Compound	Symmetry	Method	Total (electronic + ionic) dielectric constant
CuWO3F2	C2/m	ML-r2SCANh	11
C12H10CrO3S	P21	ML-hybrid DFT (HSE06)	3.9
Gd3Al5O12	P-3	ML-r2SCANh	14
Ca4CoGe2N6	Fddd	ML-DFT (r2SCAN)	20